1. Ba(110) on GaN(10−10) (wurtzite structure): ML-r²SCAN+rVV10 (remark: this method failed a lab check) work of separation 1.64 J/m²
2. Pb (001)/B-ended Ta2B (001) (CuAl2 type): ML-r²SCAN+rVV10 (remark: this method failed a lab check) work of separation 1.67 J/m²
3. RuAl (110)/LiTaO3 (11−20) (lithium niobate type): ML-r²SCAN+rVV10 (remark: this method failed a lab check) work of separation 1.64 J/m²
4. La (111)/La-ended La2SiO5 (010) (X1 oxyorthosilicate type): ML-r²SCAN+rVV10 (remark: this method failed a lab check) work of separation 1.31 J/m²
5. Ce (001)/TaC (001) (rock salt type): ML-r²SCAN+rVV10 (remark: this method failed a lab check) work of separation 2.64 J/m²
6. Pt(001) on GeO2(100) (rutile structure): ML-r²SCAN+rVV10 (remark: this method failed a lab check) work of separation 0.64 J/m²
7. Pb (001)/B-ended ZrB2 (0001) (aluminium diboride type): ML-r²SCAN+rVV10 (remark: this method failed a lab check) work of separation 2.16 J/m²
8. CuZn (110)/SrF2 (110) (fluorite type): ML-r²SCAN+rVV10 (remark: this method failed a lab check) work of separation 0.43 J/m²